ML-r²SCAN predicts that La6BTe2 (P-62m, hexagonal) has a resistivity–mean free path product along the worst axis of 49.6 ×10⁻¹⁶ Ω m².

ML-r²SCAN predicts that Al3Ga3Zn5 (C2, monoclinic) has a cohesive energy of 2.32 eV/atom.

ML-r2SCAN+U gives UGaO3 (C2/c, monoclinic) a vibrational Helmholtz energy A_vib at 200 K of 41.1 meV per atom.

ML-r2SCAN+rVV10 gives Bi3Pd4Sb4 (Immm) a resistivity–mean free path product along the worst axis of 20.7 ×10⁻¹⁶ Ω m².

ML-r²SCAN predicts that GaPtIrSn (I-4m2, tetragonal) has a r.m.s. Fermi speed of 7.87 ×10⁵ m/s.

ML-r²SCAN gives GaZn2La4Sr2 (I4/mmm, tetragonal) an abs. cross section per particle volume (small sphere in water, 700–1350 nm) of 5.18 μm²/μm³.

ML-r²SCAN gives Hg2GeO4 (P4122, tetragonal) a maximum shear piezoelectric charge constant of 1.28 pC/N.

ML-r²SCAN predicts that NbSrF7 (P21212, orthorhombic) has a n of 1.564.

ML-r2SCAN + SOC gives Fr2KNaBr4 (P2/m) a r²SCAN bandgap including SOC of 4.30 eV.

ML-r2SCAN+rVV10 predicts that amorphous Se45Te55 (remark: a learned potential made the glass) has a mean coordination of 2.2.

ML-r2SCAN+U gives Al3Mn5Ta2Sc2Li3O19 (P-1, triclinic) a hydrostatic bulk modulus of 146 GPa.

ML-r²SCAN predicts that Ga4W3Ni (Pm, monoclinic) has a resistivity–mean free path product along the worst axis of 37.5 ×10⁻¹⁶ Ω m².

ML-r²SCAN predicts that RuGa4Pd3Nb2 (P-4m2, tetragonal) has a density of electronic states at εF of 0.442 per eV per atom.

ML-r²SCAN gives Ru6RhGe (P4/mmm) a density of electronic states at εF of 0.93 per eV per atom.

ML-r2SCAN+rVV10 shifted to the HSE06 gap predicts that O7H4Cu2N6 (P212121, orthorhombic) has a maximum theoretical PV efficiency for a 0.5-micrometer-thick absorber (direct absorption only) of 1.9 %.

ML-r2SCAN and r2SCAN+rVV10 predicts that Al2TeSe5 (P1, triclinic) has a n of 2.70.

ML-r²SCAN gives InCoY3S7 (P63, hexagonal) an elastic constant C12 of 39 GPa.

ML-r²SCAN gives Y2HfRu5Ga2 (P4/mbm) a lightness in the CIE L*a*b* color space of 72.6.

ML-r2SCAN+U and HSE06 predicts that ZnSiO3 (R-3c) has a wavenumber of the highest-lying longitudinal polar phonon of 920 cm-1.

ML-r²SCAN gives CuCo12Zr2Ge8C6 (C2/m, monoclinic) a net magnetic moment μ of 0.001 μB per atom.

ML-r²SCAN predicts that V6CrTePd14Ru9 (P-4, tetragonal) has an abs. cross section per particle volume (small sphere in water, 400–700 nm) of 8.68 μm²/μm³.

ML-r²SCAN predicts that HfVAg2Ge4 (P4mm) has an ε2 at 1.25 eV excluding the intraband (Drude) term of 41.8.

ML-r²SCAN predicts that ScGaV2 (Fm-3m, cubic) has a maximum local magnetic moment of 2.14 μ_B.

ML-r²SCAN gives Zn2Zr2LaBa (P-3m1, trigonal) an abs. cross section per particle volume (small sphere in water, 400–700 nm) of 17.4 μm²/μm³.